Surrogate-model predictions

With estimated HSE06, we obtain for Mn at a site normally held by Si and S occupying one C site side by side in 4H-SiC a binding energy of the +2 complex of 0.73 eV.